# Output of a DFT surrogate for possibly hypothetical materials (not calculations)

## Sc2IrSn6 (space group Cmmm)
ML-r²SCAN results
formation energy E_f calculated with spin–orbit coupling (SOC): -0.40 eV/atom

## Ni2SnGe (space group P-6m2)
ML-r²SCAN results
formation energy E_f calculated with spin–orbit coupling (SOC): -0.21 eV/atom